Surrogate-model predictions

When Fe in interstitial configuration [+1] in 3C-SiC is calculated with ML-estimated r2SCAN, the migration enthalpy is 2.57 eV.

We ran ML-estimated HSE06 on a complex of the F-on-O substitution and a single Ni interstitial at nearest-neighbour separation in ferroelectric orthorhombic HfO2 and found that its energy lowering upon pairing, F_O(+1) + Ni_i(+1) → F_O–Ni_i(+2) is -0.11 eV.

When the first-neighbour pair formed by interstitial F and one Be atom in an interstitial position in wurtzite GaN is calculated with ML-HSE06, the binding energy evaluated at mid-gap is 1.62 eV.

We ran ML-HSE06 on a complex of gold in place of one silicon atom and a cobalt atom at an interstitial site in diamond cubic Si in Fd-3m and found that its binding energy (positive if they attract) (between neutral defects) is 1.45 eV.

When interstitial fluorine beside calcium in place of one aluminum atom in alpha-Al2O3 is calculated with ML-HSE06, the binding energy for all-neutral constituents is 1.33 eV.

When Si on Zn's site next to Ti on Zn's site in wurtzite ZnO is calculated with surrogate HSE06, the energy released by the reaction Si_Zn(+2) + Ti_Zn(+1) → Si_Zn–Ti_Zn(+3) is -0.94 eV.

We ran estimated HSE06 on N on C's site next to Si on C's site in cubic diamond (C) (remark: shallow levels aren't counted) and found that its +1/0 charge-state transition energy above the VBM is 3.58 eV.

When Ge on Ga's site next to K on Ga's site in monoclinic Ga2O3 is calculated with estimated HSE06 (remark: shallow levels aren't counted), the thermodynamic charge transition level (+2/+1) from the valence band is 0.41 eV.

We ran estimated HSE06 on molybdenum in place of one aluminum atom next to a beryllium interstitial in wurtzite AlN in P63mc and found that its equilibrium binding energy at the valence band's top is -2.79 eV.

When a single Nb atom replacing Zr in the first coordination shell of Ta on the Zr sublattice in monoclinic ZrO2 is calculated with ML-estimated HSE06, the binding energy in the neutral charge state is 0.39 eV.

We ran surrogate r2SCAN on vacancy-assisted Mg on Ge sites (with V_Ge) carrying total charge -4 in germanium and found that its hopping barrier for long-range diffusion is 1.36 eV.

We ran ML-HSE06 on the nearest-neighbour pair of one Ba atom in place of a host Ga atom and Se at a site normally held by P in zinc-blende GaP and found that its binding energy (positive if they attract) (Fermi level at the valence band's top) is 0.07 eV.

We ran estimated HSE06 on the V_Si-Na_i pair in α-quartz SiO2 in P3221 (remark: shallow levels aren't counted) and found that its (+1/0) level measured from the valence band maximum is 2.14 eV.

When Ge interstitial in charge state 0 in fluorite CaF2 is calculated with estimated r2SCAN, the activation energy for migration is 0.81 eV.

We ran ML-estimated r2SCAN on diffusing Mo interstitials, q = +2 in In2O3 in Ia-3 (bixbyite) and found that its migration barrier is 1.65 eV.

We ran ML-predicted HSE06 on the B vacancy next to substitutional Zn on the B site in h-BN in P63/mmc and found that its fixed-charge binding energy (q = -2) is 0.55 eV.

We ran estimated HSE06 on one Al atom in place of a host Mo atom immediately neighbouring substitutional Ga on the Mo site in bulk 2H-MoS2 and found that its binding energy (positive if they attract) (Al_Mo(-2) + Ga_Mo(-1) → Al_Mo–Ga_Mo(-3)) is -0.28 eV.

We ran ML-estimated r2SCAN on strontium hopping via vacancies in GaAs in F-43m (zinc-blende, on Ga's site, paired with a vacancy of Ga, charge -4) and found that its activation energy for migration is 2.44 eV.

When the first-neighbour pair formed by an interstitial Li atom and an interstitial Ge atom in zinc-blende SiGe (an ordered alloy) is calculated with ML-HSE06 (remark: shallow levels aren't counted), the ε(+3/+1) − E_V is 0.08 eV.

When Lu on interstitial sites in charge state +3 in zinc-blende ZnTe is calculated with ML-estimated r2SCAN, the kinetic barrier to long-range diffusion is 1.33 eV.